Machine-learning estimates, not calculations

compound & theory & work of separation [J/m2] \\
\hline
cubic Co$_2$MnSi (110)/tetragonal TiAl (110) & estimated r2SCAN+rVV10 & 3.83 \\
P-3m1 La2O2Se(0001) on Fm-3m MnS(100) & estimated r2SCAN+rVV10 & 1.08 \\